crystal, symmetry, theory, refractive index at 589 nm
monoclinic CeSeO5, C2/c, ML-r²SCAN shifted to the HSE06 gap, 1.98
triclinic AgAu2ThCl8, P-1, ML-r²SCAN+rVV10 shifted to the HSE06 gap, 1.95
monoclinic C16H13N3O5, P2_1, ML-r²SCAN+rVV10 shifted to the HSE06 gap, 1.93
triclinic AuCl2, P-1, ML-r²SCAN+rVV10 shifted to the HSE06 gap, 2.68
triclinic Pb26H30Cl12O8, P-1, ML-r²SCAN+rVV10 shifted to the HSE06 gap, 2.39
monoclinic BaSmAgTe3, P2_1/m, ML-r²SCAN+rVV10 shifted to the HSE06 gap, 3.17
orthorhombic BiOS, Cmce, ML-r²SCAN shifted to the HSE06 gap, 3.29
C10H17N3PbS2, P-1, ML-r²SCAN+rVV10 shifted to the HSE06 gap, 2.06
orthorhombic Ba2CaSb2, Ibam, ML-r²SCAN+rVV10 shifted to the HSE06 gap, 3.60
monoclinic Al72O71N24Se, Cm, ML-r²SCAN shifted to the HSE06 gap, 1.82
orthorhombic Na3PaO4, Fmmm, ML-r²SCAN shifted to the HSE06 gap+SOC, 1.79
triclinic Cs10U3Co2Te20Pb5, P-1, ML-r²SCAN+rVV10 shifted to the HSE06 gap, 2.98